Compound & Symmetry & Case & Theory & Remark & Result \\
\hline
Gd3Sb3S3O8 & Amm2 & - & ML-r2SCAN meta-GGA & without LO-TO splitting & top optical phonon 714 cm-1 \\
RbTl7Sn3Pb3F22 & P-1 & - & ML-GW (G0W0 from r2SCAN) & - & predicted band gap 5.25 eV \\
Ca6IrGa & Pm-3 & (100) surface & ML-DFT (PBEsol) & - & surface energy 0.60 J/m2 \\
ZrZn on an InAlP2(001) substrate & - & - & ML-r2SCAN with HSE06 band edges & this method failed a lab check & electron barrier 0.96 eV \\
ML SnO on a Mg(10-10) electrode & - & - & ML-r2SCAN+rVV10 & - & unrelaxed work of separation 0.37 J/m² \\
CdCN2(01-12)/Si(111) interface, coincidence cell 3 & - & - & ML-r2SCAN+rVV10 with HSE06 band edges & - & valence offset (film less substrate) -1.46 eV \\
Be3V2O8 & Cmce & - & ML-r2SCAN meta-GGA & - & shear modulus 76 GPa \\
amorphous SiO2–HfO2 dielectric stack incorporating a layer of Mo–Ce–O with cation fractions of 75% Mo and 25% Ce & - & - & ML-r2SCAN meta-GGA & a learned potential made the glass; this method failed a lab check; the HfO2 is largely crystalline & threshold shift -0.395 V \\
glassy Si0.74La0.18Sc0.08O1.87 & - & - & ML-r2SCAN meta-GGA & a learned potential made the glass & predicted gap with tail states 4.49 eV \\
MoCoNi4 (13-1) surface & C2/m & - & ML-r2SCAN meta-GGA & - & work function 4.98 eV \\
amorphous Si92Sr8 oxynitride with 27% N & - & - & an ML model of a learned potential & - & density 2.68 g/cm³ \\
Al & Fd-3m & Mn at infinite dilution & ML-r2SCAN meta-GGA & - & heat of solution from its element -0.53 eV \\